# A fitted model's guesses (not simulated directly)

Calculations on CdBaGe (#194) with ML-DFT (r2SCAN) yield a formation energy of -0.58 eV/atom. With ML-DFT (r2SCAN), we obtain for NaBaAlH6 (Pnma) a formation energy of -0.40 eV/atom. With ML-DFT (r2SCAN), we obtain for Ir$_8$Mg$_3$Si$_4$ (#221) a formation energy of -0.64 eV/atom. With ML-HSE06+D3, we obtain for YNbCo2Sb2 (Pmn21) a formation energy of -0.64 eV/atom. With ML-DFT (r2SCAN), we obtain for Sc3ZnN (Cmmm) a formation energy of -1.05 eV/atom. With ML-DFT (r2SCAN), we obtain for La4Y3Zr2In3C3 (R3) a formation energy of -0.52 eV/atom. With ML-DFT (r2SCAN), we obtain for Cd2B2IrF13 (R-3c) a formation energy of -2.49 eV/atom. Calculations on neodymium tantalate (#36) with ML-DFT (r2SCAN) yield a formation energy of -3.49 eV/atom. Calculations on InNi$_2$Y (#225) with ML-DFT-PBEsol yield a formation energy of -0.36 eV/atom. With ML-DFT (r2SCAN), we obtain for Ti3Mn6Nb3Cu9Ge5 (P63/mmc) a formation energy of -0.24 eV/atom. With ML-DFT (r2SCAN), we obtain for Co$_4$MgB$_4$ (#86) a formation energy of -0.21 eV/atom. With ML-r2SCAN+rVV10, we obtain for ZrAu$_2$Te$_3$ (#11) a formation energy of -0.52 eV/atom. With ML-DFT (r2SCAN), we obtain for Zn$_3$Sr$_2$Si$_4$ (#12) a formation energy of -0.32 eV/atom. Calculations on Ni$_3$CrV$_4$Ca$_4$O$_{17}$ (#148) with ML-r2SCAN+U yield a formation energy of -2.51 eV/atom. Calculations on Sn$_8$Zn$_4$Cs$_3$P$_9$ (#156) with ML-r2SCAN+rVV10 yield a formation energy of -0.29 eV/atom. Calculations on ZnLu$_2$GeO$_6$ (#9) with ML-r2SCAN+rVV10 yield a formation energy of -2.86 eV/atom. With ML-DFT (r2SCAN), we obtain for SnNi$_3$Sb (#166) a formation energy of -0.16 eV/atom. Calculations on TaAs$_2$PO$_6$ (#2) with ML-r2SCAN+rVV10 yield a formation energy of -2.03 eV/atom. Calculations on C$_{11}$H$_{13}$ClN$_2$O (#2) with ML-r2SCAN+rVV10 yield a formation energy of -0.17 eV/atom. Calculations on Ta$_2$Mg$_2$SiB$_5$ (#164) with ML-DFT (r2SCAN) yield a formation energy of -0.46 eV/atom. Calculations on Zn3Fe2Sn3Ru3Rh16 (C2/m) with ML-DFT (r2SCAN) yield a formation energy of -0.20 eV/atom. With ML-DFT (r2SCAN), we obtain for W$_6$YCa$_3$Si$_8$ (#1) a formation energy of -0.38 eV/atom. With ML-DFT (r2SCAN), we obtain for Sr3LaMg32Al2 (R3m) a formation energy of -0.06 eV/atom. Calculations on TiCoRhPt (Pmmm) with ML-DFT (r2SCAN) yield a formation energy of -0.67 eV/atom.